| Crystal | Theory | Remark | Result |
|---|---|---|---|
| In0.75Al0.25As0.8125P0.1875/In0.875Al0.125P on GaSb(001) | ML-HSE06 + spin-orbit coupling | this method failed a lab check | conduction band lineup (In₀.₈₇₅Al₀.₁₂₅P measured from In₀.₇₅Al₀.₂₅As₀.₈₁₂₅P₀.₁₈₇₅) 0.22 eV |
| In₀.₀₆₂₅Al₀.₉₃₇₅P/Al₀.₁₈₇₅Ga₀.₈₁₂₅As₀.₈₇₅P₀.₁₂₅ heterostructure, coherently strained to (001)-oriented AlP | ML-HSE06 + spin-orbit coupling | this method failed a lab check | conduction band lineup (Al₀.₁₈₇₅Ga₀.₈₁₂₅As₀.₈₇₅P₀.₁₂₅ measured from In₀.₀₆₂₅Al₀.₉₃₇₅P) 0.51 eV |
| In₀.₆₂₅Al₀.₀₆₂₅Ga₀.₃₁₂₅P/Al₀.₆₈₇₅Ga₀.₃₁₂₅As₀.₈₇₅P₀.₁₂₅ heterostructure, coherently strained to (001)-oriented GaAs | ML-HSE06 + spin-orbit coupling | this method failed a lab check | conduction band lineup (Al₀.₆₈₇₅Ga₀.₃₁₂₅As₀.₈₇₅P₀.₁₂₅ measured from In₀.₆₂₅Al₀.₀₆₂₅Ga₀.₃₁₂₅P) 0.16 eV |
| GaAs₀.₆₈₇₅P₀.₃₁₂₅/GaAs heterostructure, coherently strained to (001)-oriented AlAs₀.₅₆₂₅P₀.₄₃₇₅ | ML-HSE06 + spin-orbit coupling | this method failed a lab check | conduction band lineup (GaAs measured from GaAs₀.₆₈₇₅P₀.₃₁₂₅) -0.17 eV |
| AlAs₀.₈₇₅P₀.₁₂₅/Zn₀.₇₅Mg₀.₂₅Se heterostructure, coherently strained to (001)-oriented GaP | ML-HSE06 + spin-orbit coupling | this method failed a lab check | conduction band lineup (Zn₀.₇₅Mg₀.₂₅Se measured from AlAs₀.₈₇₅P₀.₁₂₅) 0.22 eV |
| AlAs0.8125P0.1875/AlAs0.6875P0.3125 on Al0.5625Ga0.4375Sb(001) | ML-HSE06 + spin-orbit coupling | this method failed a lab check | conduction band lineup (AlAs₀.₆₈₇₅P₀.₃₁₂₅ measured from AlAs₀.₈₁₂₅P₀.₁₈₇₅) -0.03 eV |
| In0.5Al0.5As/Al0.1875Ga0.8125As0.375Sb0.625 on GaSb(001) | ML-HSE06 + spin-orbit coupling | this method failed a lab check | conduction band lineup (Al₀.₁₈₇₅Ga₀.₈₁₂₅As₀.₃₇₅Sb₀.₆₂₅ measured from In₀.₅Al₀.₅As) 0.09 eV |
| In0.0625Ga0.9375As0.8125Sb0.1875/GaAs0.1875Sb0.8125 on In0.25Al0.75Sb(001) | ML-HSE06 + spin-orbit coupling | this method failed a lab check | conduction band lineup (GaAs₀.₁₈₇₅Sb₀.₈₁₂₅ measured from In₀.₀₆₂₅Ga₀.₉₃₇₅As₀.₈₁₂₅Sb₀.₁₈₇₅) 0.47 eV |
| In₀.₅Al₀.₅P/GaAs heterostructure, coherently strained to (001)-oriented Ge | ML-HSE06 + spin-orbit coupling | this method failed a lab check | conduction band lineup (GaAs measured from In₀.₅Al₀.₅P) -0.13 eV |
| Hg₀.₁₈₇₅Mg₀.₈₁₂₅Se/AlSb heterostructure, coherently strained to (001)-oriented InAs | ML-HSE06 + spin-orbit coupling | this method failed a lab check | conduction band lineup (AlSb measured from Hg₀.₁₈₇₅Mg₀.₈₁₂₅Se) 0.83 eV |
| AlSb/In₀.₄₃₇₅Ga₀.₅₆₂₅As heterostructure, coherently strained to (001)-oriented InAs₀.₉₃₇₅Sb₀.₀₆₂₅ | ML-HSE06 + spin-orbit coupling | this method failed a lab check | conduction band lineup (In₀.₄₃₇₅Ga₀.₅₆₂₅As measured from AlSb) -1.33 eV |
| In0.0625Al0.9375As0.25Sb0.75/In0.125Al0.875Sb on GaSb(110) | ML-HSE06 + spin-orbit coupling | this method failed a lab check | conduction band lineup (In₀.₁₂₅Al₀.₈₇₅Sb measured from In₀.₀₆₂₅Al₀.₉₃₇₅As₀.₂₅Sb₀.₇₅) 0.01 eV |
| Al₀.₈₇₅Ga₀.₁₂₅As₀.₅₆₂₅P₀.₄₃₇₅/Ge heterostructure, coherently strained to (001)-oriented GaAs | ML-HSE06 + spin-orbit coupling | this method failed a lab check | conduction band lineup (Ge measured from Al₀.₈₇₅Ga₀.₁₂₅As₀.₅₆₂₅P₀.₄₃₇₅) 0.14 eV |
| In₀.₃₇₅Al₀.₀₆₂₅Ga₀.₅₆₂₅P/In₀.₃₇₅Al₀.₅Ga₀.₁₂₅P heterostructure, coherently strained to (110)-oriented Ge | ML-HSE06 + spin-orbit coupling | this method failed a lab check | conduction band lineup (In₀.₃₇₅Al₀.₅Ga₀.₁₂₅P measured from In₀.₃₇₅Al₀.₀₆₂₅Ga₀.₅₆₂₅P) -0.09 eV |
| In₀.₃₇₅Ga₀.₆₂₅As/In₀.₂₅Al₀.₇₅P heterostructure, coherently strained to (001)-oriented InP | ML-HSE06 + spin-orbit coupling | this method failed a lab check | conduction band lineup (In₀.₂₅Al₀.₇₅P measured from In₀.₃₇₅Ga₀.₆₂₅As) 0.45 eV |
| In0.375Ga0.625Sb/In0.625Ga0.375As0.625Sb0.375 on AlSb(110) | ML-HSE06 + spin-orbit coupling | this method failed a lab check | conduction band lineup (In₀.₆₂₅Ga₀.₃₇₅As₀.₆₂₅Sb₀.₃₇₅ measured from In₀.₃₇₅Ga₀.₆₂₅Sb) -0.66 eV |
| In₀.₁₂₅Ga₀.₈₇₅As₀.₆₈₇₅P₀.₃₁₂₅/In₀.₀₆₂₅Al₀.₉₃₇₅As heterostructure, coherently strained to (001)-oriented GaAs | ML-HSE06 + spin-orbit coupling | this method failed a lab check | conduction band lineup (In₀.₀₆₂₅Al₀.₉₃₇₅As measured from In₀.₁₂₅Ga₀.₈₇₅As₀.₆₈₇₅P₀.₃₁₂₅) 0.10 eV |
| In₀.₇₅Ga₀.₂₅As₀.₈₁₂₅Sb₀.₁₈₇₅/In₀.₅Al₀.₅As heterostructure, coherently strained to (110)-oriented GaSb | ML-HSE06 + spin-orbit coupling | this method failed a lab check | conduction band lineup (In₀.₅Al₀.₅As measured from In₀.₇₅Ga₀.₂₅As₀.₈₁₂₅Sb₀.₁₈₇₅) 0.38 eV |
| GaAs₀.₈₁₂₅P₀.₁₈₇₅/In₀.₅Al₀.₁₂₅Ga₀.₃₇₅As heterostructure, coherently strained to (110)-oriented GaAs | ML-HSE06 + spin-orbit coupling | this method failed a lab check | conduction band lineup (In₀.₅Al₀.₁₂₅Ga₀.₃₇₅As measured from GaAs₀.₈₁₂₅P₀.₁₈₇₅) -0.25 eV |
| In₀.₃₇₅Al₀.₁₈₇₅Ga₀.₄₃₇₅As/In₀.₅₆₂₅Al₀.₁₂₅Ga₀.₃₁₂₅As₀.₈₇₅Sb₀.₁₂₅ heterostructure, coherently strained to (001)-oriented InP | ML-HSE06 + spin-orbit coupling | this method failed a lab check | conduction band lineup (In₀.₅₆₂₅Al₀.₁₂₅Ga₀.₃₁₂₅As₀.₈₇₅Sb₀.₁₂₅ measured from In₀.₃₇₅Al₀.₁₈₇₅Ga₀.₄₃₇₅As) -0.14 eV |
| InAs₀.₁₈₇₅P₀.₆₈₇₅Sb₀.₁₂₅/InAs heterostructure, coherently strained to (001)-oriented InP | ML-HSE06 + spin-orbit coupling | this method failed a lab check | conduction band lineup (InAs measured from InAs₀.₁₈₇₅P₀.₆₈₇₅Sb₀.₁₂₅) -0.31 eV |
| In₀.₈₇₅Al₀.₁₂₅P/AlAs₀.₂₅P₀.₇₅ heterostructure, coherently strained to (001)-oriented GaAs | ML-HSE06 + spin-orbit coupling | this method failed a lab check | conduction band lineup (AlAs₀.₂₅P₀.₇₅ measured from In₀.₈₇₅Al₀.₁₂₅P) -0.21 eV |
| Sn₀.₃₇₅Ge₀.₆₂₅/Si₀.₈₇₅Sn₀.₁₂₅ heterostructure, coherently strained to (001)-oriented Si | ML-HSE06 + spin-orbit coupling | this method failed a lab check | conduction band lineup (Si₀.₈₇₅Sn₀.₁₂₅ measured from Sn₀.₃₇₅Ge₀.₆₂₅) -0.23 eV |
| In₀.₅₆₂₅Ga₀.₄₃₇₅As/In₀.₈₁₂₅Al₀.₁₈₇₅As heterostructure, coherently strained to (001)-oriented GaSb | ML-HSE06 + spin-orbit coupling | this method failed a lab check | conduction band lineup (In₀.₈₁₂₅Al₀.₁₈₇₅As measured from In₀.₅₆₂₅Ga₀.₄₃₇₅As) 0.18 eV |
| Zn₀.₅₆₂₅Cd₀.₄₃₇₅Te/CdS₀.₀₆₂₅Se₀.₉₃₇₅ heterostructure, coherently strained to (001)-oriented ZnTe | ML-HSE06 + spin-orbit coupling | this method failed a lab check | conduction band lineup (CdS₀.₀₆₂₅Se₀.₉₃₇₅ measured from Zn₀.₅₆₂₅Cd₀.₄₃₇₅Te) -1.06 eV |
| GaAs/InAs₀.₅Sb₀.₅ heterostructure, coherently strained to (001)-oriented GaAs | ML-HSE06 + spin-orbit coupling | this method failed a lab check | conduction band lineup (InAs₀.₅Sb₀.₅ measured from GaAs) -0.44 eV |
| In₀.₆₂₅Ga₀.₃₇₅As₀.₆₈₇₅P₀.₃₁₂₅/Al₀.₅₆₂₅Ga₀.₄₃₇₅As₀.₈₁₂₅Sb₀.₁₈₇₅ heterostructure, coherently strained to (001)-oriented InP | ML-HSE06 + spin-orbit coupling | this method failed a lab check | conduction band lineup (Al₀.₅₆₂₅Ga₀.₄₃₇₅As₀.₈₁₂₅Sb₀.₁₈₇₅ measured from In₀.₆₂₅Ga₀.₃₇₅As₀.₆₈₇₅P₀.₃₁₂₅) 0.72 eV |
| In₀.₃₁₂₅Ga₀.₆₈₇₅As₀.₈₁₂₅Sb₀.₁₈₇₅/Zn₀.₅₆₂₅Cd₀.₃₁₂₅Mg₀.₁₂₅S₀.₃₁₂₅Se₀.₄₃₇₅Te₀.₂₅ heterostructure, coherently strained to (001)-oriented InP | ML-HSE06 + spin-orbit coupling | this method failed a lab check | conduction band lineup (Zn₀.₅₆₂₅Cd₀.₃₁₂₅Mg₀.₁₂₅S₀.₃₁₂₅Se₀.₄₃₇₅Te₀.₂₅ measured from In₀.₃₁₂₅Ga₀.₆₈₇₅As₀.₈₁₂₅Sb₀.₁₈₇₅) 0.39 eV |
| In₀.₅₆₂₅Al₀.₀₆₂₅Ga₀.₃₇₅As/In₀.₃₁₂₅Al₀.₆₈₇₅As₀.₅₆₂₅Sb₀.₄₃₇₅ heterostructure, coherently strained to (001)-oriented GaSb | ML-HSE06 + spin-orbit coupling | this method failed a lab check | conduction band lineup (In₀.₃₁₂₅Al₀.₆₈₇₅As₀.₅₆₂₅Sb₀.₄₃₇₅ measured from In₀.₅₆₂₅Al₀.₀₆₂₅Ga₀.₃₇₅As) 0.93 eV |
| In0.875Al0.125P0.9375Sb0.0625/Al0.8125Ga0.1875Sb on InAs(001) | ML-HSE06 + spin-orbit coupling | this method failed a lab check | conduction band lineup (Al₀.₈₁₂₅Ga₀.₁₈₇₅Sb measured from In₀.₈₇₅Al₀.₁₂₅P₀.₉₃₇₅Sb₀.₀₆₂₅) 0.85 eV |
| GaAs₀.₃₁₂₅Sb₀.₆₈₇₅/Al₀.₇₅Ga₀.₂₅As₀.₆₈₇₅Sb₀.₃₁₂₅ heterostructure, coherently strained to (001)-oriented InAs₀.₆₈₇₅P₀.₃₁₂₅ | ML-HSE06 + spin-orbit coupling | this method failed a lab check | conduction band lineup (Al₀.₇₅Ga₀.₂₅As₀.₆₈₇₅Sb₀.₃₁₂₅ measured from GaAs₀.₃₁₂₅Sb₀.₆₈₇₅) 0.36 eV |
| GaAs₀.₁₈₇₅Sb₀.₈₁₂₅/In₀.₂₅Al₀.₇₅As heterostructure, coherently strained to (001)-oriented GaAs | ML-HSE06 + spin-orbit coupling | this method failed a lab check | conduction band lineup (In₀.₂₅Al₀.₇₅As measured from GaAs₀.₁₈₇₅Sb₀.₈₁₂₅) -0.02 eV |